Rough figures, taken from calculations and perturbed at random

| Crystal | Case | Method | Remark | Result |
|---|---|---|---|---|
| wurtzite AlN | Be_Al-Hf_Al pair | approximate HSE06 | - | binding energy of the pair in charge state +1 0.28 eV |
| Hf0.5Zr0.5O2 in hafnia's polar orthorhombic form, with Hf and Zr in alternate (001) planes | one Ta atom in place of a host Hf atom paired with the O interstitial at nearest-neighbour distance | approximate HSE06 | - | charge transition level (+1/-1) below the conduction band minimum 3.36 eV |
| rock-salt MgO | B_Mg-H_i complex | approximate HSE06 | at or just beyond a band edge in HSE06 | transition level above valence band (0/-2) 6.15 eV |
| β-Si3N4 | nearest-neighbor pair of Si on the N site and Ge in place of one Si atom | approximate HSE06 | Ge_Si–Si_N(+1) can rearrange into a lower defect; the host may rearrange around Ge_Si–Si_N(+1); Ge_Si–Si_N can rearrange into a lower defect | E(+2/+1) − E_VBM 1.6 eV |